Estimated by a model fitted to DFT

ML-HSE06 predicts that vanadium (V, which isn't a vacancy) on C's site next to interstitial Na in C (space group Fd-3m) has a binding energy of the complex for vanadium_C′ + Na_i^• → (vanadium_C–Na_i)^× (positive = bound) of 2.04 eV.
surrogate HSE06 predicts that a nearest-neighbor pair of Ba replacing a Zr atom and Al substituting for Zr in monoclinic ZrO2 (space group P21/c) has a fixed-charge binding energy for Al_Zr(-1) + Ba_Zr(0) → Al_Zr–Ba_Zr(-1) of 1.89 eV.
ML-predicted HSE06 gives substitutional Y on the Ga site directly beside one As atom in place of a host Ga atom in zinc-blende GaAs (space group F-43m) a neutral complex dissociation energy of 0.2 eV.
ML-predicted HSE06 gives K on Si's site next to interstitial F in alpha-quartz SiO2 (space group P3221) a binding energy of the pair in charge state +2 of 1.64 eV.